Zn$_4$SeS$_3$ (Pmm2) was studied in ML-r2SCAN+rVV10, where its estimated VBM–CBM gap equals 2.36 eV.

CdZr$_2$HfLi$_6$F$_{20}$ (C2/c) was studied in ML-r2SCAN, where its estimated VBM–CBM gap equals 6.77 eV.

In$_4$Pt$_2$Ni (R$\bar{3}$m) was studied in ML-r2SCAN, where its estimated VBM–CBM gap equals 0.00 eV.

Pr2IrPt3 (P4332) was studied in ML-r2SCAN (remark: 4f levels left out), where its estimated VBM–CBM gap equals 0.00 eV.

Au$_2$AgCu$_6$Hf$_{12}$Y$_6$ (P4mm) was studied in ML-r2SCAN+rVV10, where its estimated VBM–CBM gap equals 0.00 eV.

Within ML-PBEsol, Ca5Y4Ge10 (Cmmm) is found to have an estimated VBM–CBM gap of 0.00 eV.

Within ML-r2SCAN+U, HgNi$_2$Mg$_4$SrF$_{16}$ (I$\bar{4}$) is found to have an estimated VBM–CBM gap of 4.02 eV.

Cu2SnSe2S (P3m1) was studied in ML-r2SCAN, where its estimated VBM–CBM gap equals 0.00 eV.

Ir$_6$CoSc$_{17}$O$_{36}$ (P3$_1$) was studied in ML-r2SCAN, where its estimated VBM–CBM gap equals 1.58 eV.

Within ML-r2SCAN, KSnAsSe (R3m) is found to have an estimated VBM–CBM gap of 0.51 eV.

Within ML-r2SCAN, PuMg$_2$Li$_3$S$_6$ (C2/m) is found to have an estimated VBM–CBM gap of 0.80 eV.

Al$_{12}$Fe$_3$Si$_8$Rh$_9$ (Pnna) was studied in ML-r2SCAN, where its estimated VBM–CBM gap equals 0.00 eV.